Task: estimate the ML-DFT (r2SCAN) result for Pt2Ir2GeSi (P4mm).
Answer: width of hyperbolic range 0.000 eV

Task: estimate the ML-DFT (r2SCAN) result for Sr2Pd3Ga4Al (P-4m2).
Answer: width of hyperbolic range 0.000 eV

Q: What does ML-DFT (r2SCAN) give for BaPdZnSb2 (I-4m2)?
A: The width of hyperbolic range is 0.000 eV.

Task: estimate the ML-DFT (r2SCAN) result for Sc4BrS3 (I4/mmm).
Answer: width of hyperbolic range 0.001 eV

Task: estimate the ML-r2SCAN+U result for SrEuMnS4 (I4mm).
Answer: width of hyperbolic range 0.212 eV

Q: What does ML-DFT (r2SCAN) give for YCuC (C2/m)?
A: The width of hyperbolic range is 0.000 eV.

Q: What does ML-DFT (r2SCAN) give for K12Sr8Ti5Ir2W3 (P63mc)?
A: The width of hyperbolic range is 0.000 eV.

Task: estimate the ML-DFT (r2SCAN) result for Pt5Mn4Pd (P4/mmm).
Answer: width of hyperbolic range 0.000 eV

Q: What does ML-DFT (r2SCAN) give for SrCu2Zn3 (P6/mmm)?
A: The width of hyperbolic range is 0.000 eV.

Q: What does ML-DFT (r2SCAN) give for Ta8NbV4Cr16Mo (Imma)?
A: The width of hyperbolic range is 0.000 eV.

Q: What does ML-DFT (r2SCAN) give for SrZn3In (Cm)?
A: The width of hyperbolic range is 0.000 eV.

Q: What does ML-DFT (r2SCAN) give for Tm21Zn14Ni15Ir (Pmn21)?
A: The width of hyperbolic range is 0.000 eV.

Q: What does ML-DFT (r2SCAN) give for Au5Tl2In2 (Pca21)?
A: The width of hyperbolic range is 0.000 eV.

Task: estimate the ML-DFT (r2SCAN) result for Ba5IrAg2 (C2/c).
Answer: width of hyperbolic range 0.000 eV

Task: estimate the ML-DFT (r2SCAN) result for LaFe4Ga2 (P42/mnm).
Answer: width of hyperbolic range 0.000 eV

Q: What does ML-DFT (r2SCAN) give for Ba3Sr7Ca2 (Cmmm)?
A: The width of hyperbolic range is 0.000 eV.

Q: What does ML-DFT (r2SCAN) give for RbYAlGa3Si2 (Cm)?
A: The width of hyperbolic range is 0.002 eV.

Q: What does ML-DFT (r2SCAN) give for Sr6Ti11GaAg3Rh12 (P-4m2)?
A: The width of hyperbolic range is 0.000 eV.

Q: What does ML-r2SCAN+rVV10 give for Y4BiGe2Se (P2/m)?
A: The width of hyperbolic range is 0.000 eV.

Q: What does ML-DFT (r2SCAN) give for La2IrZn3 (R-3m)?
A: The width of hyperbolic range is 0.000 eV.

Task: estimate the ML-r2SCAN+rVV10 result for ZnSn2HgSe2 (P4mm).
Answer: width of hyperbolic range 0.057 eV

Task: estimate the ML-DFT (r2SCAN) result for ScGaAl6 (Cmmm).
Answer: width of hyperbolic range 0.000 eV

Task: estimate the ML-r2SCAN+rVV10 result for Ta9VSeS3 (P4mm).
Answer: width of hyperbolic range 0.000 eV

Task: estimate the ML-r2SCAN+rVV10 result for Y4GeSb2S (P2/m).
Answer: width of hyperbolic range 0.000 eV